# Output of a DFT surrogate for real and hypothetical materials

ML-DFT-HSE06 predicts that N on O's site in La3GaO6 [Cmc21] (remark: further charges may be stable) has a transition level above valence band (0/-1) of 2.30 eV.
ML-r2SCAN+rVV10 gives BL GeBi$_2$Te$_4$ (remark: this method failed a lab check) a work of separation of 0.314 J/m².
ML-DFT-r2SCAN gives La$_4$Mg$_9$Sc$_3$Cu$_{11}$Pd$_6$ [No. 166] a plasma frequency of 3.07 eV.
ML-DFT-r2SCAN gives Ca2Ti2Re4BC4N [Pm] a predicted band gap of 0.00 eV.
ML-DFT-r2SCAN gives the dilute limit of Ge doping in iridium (Ir) [No. 225] a heat of solution from its element of 0.46 eV.
ML-RPBE gives the (120) surface of Pd4ZnAs [Pmn21] an adsorption energy of CO by RPBE of -1.30 eV.
ML-DFT-HSE06 gives NiPd$_6$Pt [No. 123] a predicted band gap of 0.00 eV.
ML-r2SCAN with HSE06's shift predicts that amorphous 75.1HfO$_2$–10.5Al$_2$O$_3$–14.4TiO$_2$ (mol%) (remark: a learned potential made the glass; this method failed a lab check) has a predicted Tauc gap of 4.33 eV.
ML-r2SCAN with HSE06 band edges predicts that an O self-interstitial in Sr$_2$Sc$_2$Te$_2$Mo$_4$Se$_2$O$_{19}$ [No. 82] (remark: further charges may be stable) has a transition level above valence band (+1/0) of 1.15 eV.
ML-r2SCAN and r2SCAN+rVV10 predicts that AgPdAuSiSe$_4$ [No. 45] has an electronic permittivity of 11.2.
an ML model of a dielectric-dependent hybrid with spin–orbit coupling predicts that Ba0.5Pb0.5SnO3/CaZr0.75Hf0.25O3 on Ba0.5Sr0.5HfO3(001) (remark: this method failed a lab check) has an electron barrier from the first layer into the second of 2.79 eV.
ML-r2SCAN+rVV10 predicts that Cs$_6$Mn$_3$Sn$_2$GeSe$_{12}$ [No. 70] has a hole mass of 8.6 m_e.
ML-DFT-PBEsol gives YSc$_{15}$Si$_3$Bi$_2$Se$_{19}$ [No. 1] a shear modulus of 36.9 GPa.
ML-r2SCAN+rVV10 with HSE06 band edges predicts that a film of tetragonal VNi$_3$(101) on half-Heusler TaRuSb(100) (remark: this method failed a lab check) has an electron barrier of 0.54 eV.
ML-DFT-r2SCAN predicts that ScPt$_2$B$_2$O [No. 139] has a bulk modulus of 213 GPa.
ML-DFT-r2SCAN predicts that the dilute limit of Ag doping in zirconium (Zr) [No. 194] has a heat of solution from its element of 0.29 eV.
ML-DFT-r2SCAN gives a (001) slab of chromium difluoride dioxide (CrO$_2$F$_2$) [No. 63] an ionization energy of 9.29 eV.
ML-DFT-r2SCAN gives Y$_6$Zr$_{10}$Ir$_2$AuO$_6$ [No. 87] a plasma frequency of 2.34 eV.
ML-r2SCAN+rVV10 gives the Bi(01$\bar{1}$2)/monolayer MoTe$_2$ contact a unrelaxed work of separation of 0.36 J/m².
ML-r2SCAN+rVV10 gives AgMg(110) bonded to KBr(110) (remark: this method failed a lab check) a work of separation of 0.36 J/m².
ML-DFT-r2SCAN gives Li3Y2GaN4 [P-3m1] a predicted band gap of 1.89 eV.
ML-r2SCAN with HSE06's shift gives a-Ge$_{19}$Se$_{25}$Te$_{56}$ (remark: a learned potential made the glass; this method failed a lab check) a predicted Tauc gap of 0.83 eV.
ML-HSE06, on the structure from r2SCAN+U predicts that MgNb$_4$O$_{10}$ [No. 2] has an electronic permittivity of 6.24.
ML-r2SCAN+rVV10 with HSE06 band edges gives the IrTe$_2$/monolayer PtSe$_2$ contact (remark: this method failed a lab check) an electron barrier of 0.81 eV.
ML-DFT-r2SCAN gives a neutral vacancy on the O sublattice in Ga$_2$IrO$_5$ [No. 10] (in the oxygen-rich limit) a formation energy of 3.21 eV.
ML-r2SCAN+rVV10 predicts that monolayer arsenene on HfTe2 has a unrelaxed work of separation of 0.22 J/m².
an ML model of a dielectric-dependent hybrid with spin–orbit coupling gives the interface of Ba$_{0.5}$Sr$_{0.5}$Zr$_{0.25}$Sn$_{0.75}$O$_3$ with La$_{0.5}$Bi$_{0.5}$InO$_3$ on PbZrO$_3$(001) (remark: this method failed a lab check) a hole barrier from the first layer into the second of -1.19 eV.
ML-r2SCAN with hybrid band edges gives a VTaO$_5$/monolayer WSe$_2$ stack (remark: a learned potential made the glass; this method failed a lab check) an electron barrier of -0.38 eV.
ML-r2SCAN with HSE06 band edges predicts that Br substituting for Se in BiRuSe [No. 14] (defect formation energy minimized over growth conditions) (remark: further charges may be stable) has a formation energy with Fermi level in mid gap of 1.36 eV.
ML-r2SCAN+rVV10 gives Zn$_5$As$_2$S$_{10}$ [No. 70] (remark: without LO-TO splitting) a highest zone-center phonon of 442 cm⁻¹.
an ML model of the study of adsorption in HSE06+D4 (starting from r2SCAN+rVV10's structures) gives the (0001) surface of SrSiTeO6 [P312] an adsorption energy of H by HSE06+D4 of 0.52 eV.
ML-r2SCAN+rVV10 predicts that a film of bcc Mo(110) on tetragonal CuInS$_2$(110), fit 2 (remark: this method failed a lab check) has a work of separation of 2.52 J/m².